Machine-learning estimates, not calculations

{"formula": "rhombohedral perovskite AlLaO3", "case": "complex of an interstitial vanadium atom and a substitutional zirconium impurity at the aluminum site", "xc": "estimated HSE06 hybrid DFT", "binding energy (positive if they attract) (Zr_Al(+1) + vanadium_i(+1) → Zr_Al–vanadium_i(+2)) [eV]": 0.16}
{"formula": "beta-Si3N4", "case": "complex of an interstitial lithium atom and a substitutional zirconium impurity at the silicon site", "xc": "surrogate HSE06 hybrid DFT", "binding energy (positive if they attract) (Fermi level at mid-gap) [eV]": 0.25}
{"formula": "4H-SiC", "case": "complex of a substitutional magnesium impurity at the silicon site and a substitutional boron impurity at the carbon site", "xc": "ML-predicted HSE06 hybrid DFT", "binding energy (positive if they attract) (B_C(0) + Mg_Si(0) → B_C–Mg_Si(0)) [eV]": 1.4}
{"formula": "monoclinic HfO2", "case": "complex of a substitutional zirconium impurity at the hafnium site and a substitutional sodium impurity at the hafnium site", "xc": "ML-estimated HSE06 hybrid DFT", "binding energy (positive if they attract) (Fermi level at the host's own trapped hole's level) [eV]": -0.1}
{"formula": "CuAu-type GaInAs2", "case": "complex of a substitutional tellurium impurity at the arsenic site and a substitutional boron impurity at the indium site, an ordered alloy", "xc": "ML-predicted HSE06 hybrid DFT", "binding energy (positive if they attract) (between neutral defects) [eV]": 0.1}
{"formula": "ZnGaInO4", "sg": "P2/m, No. 10", "case": "complex of a substitutional hafnium impurity at the gallium site and a substitutional aluminum impurity at the gallium site, an ordered alloy", "xc": "ML-estimated HSE06 hybrid DFT", "binding energy (positive if they attract) (Al_Ga(0) + Hf_Ga(+1) → Al_Ga–Hf_Ga(+1)) [eV]": 0.08}
{"formula": "theta-Al2O3", "case": "complex of an interstitial iron atom and a substitutional arsenic impurity at the aluminum site", "xc": "estimated HSE06 hybrid DFT", "binding energy (positive if they attract) (As_Al(+2) + Fe_i(+1) → As_Al–Fe_i(+3)) [eV]": -1.07}
{"formula": "zinc-blende BN", "case": "complex of a substitutional oxygen impurity at the nitrogen site and a substitutional germanium impurity at the boron site", "xc": "ML-HSE06 hybrid DFT", "binding energy (positive if they attract) (Ge_B(+1) + O_N(-1) → Ge_B–O_N(0)) [eV]": 3.49}
{"formula": "cubic diamond (C)", "case": "complex of an interstitial manganese atom and vanadium on a lattice site", "xc": "surrogate HSE06 hybrid DFT", "binding energy (positive if they attract) (vanadium_C(-1) + Mn_i(0) → vanadium_C–Mn_i(-1)) [eV]": 2.35}
{"formula": "InP", "case": "complex of a substitutional germanium impurity at the indium site and a substitutional carbon impurity at the phosphorus site", "xc": "estimated HSE06 hybrid DFT", "binding energy (positive if they attract) (C_P(-1) + Ge_In(+1) → C_P–Ge_In(0)) [eV]": 0.47}
{"formula": "HfZrO4", "sg": "Pc", "case": "F on O's site next to Si on Hf's site, an ordered alloy", "xc": "ML-predicted HSE06 hybrid DFT", "binding energy (positive if they attract) (Fermi level at the host's own trapped hole's level) [eV]": -0.14}
{"formula": "zinc-blende SiGe", "sg": "F-43m", "case": "Ga on Si's site next to Na on Ge's site, an ordered alloy", "xc": "ML-HSE06 hybrid DFT", "binding energy (positive if they attract) (Ga_Si(-1) + Na_Ge(0) → Ga_Si–Na_Ge(-1)) [eV]": 0.46}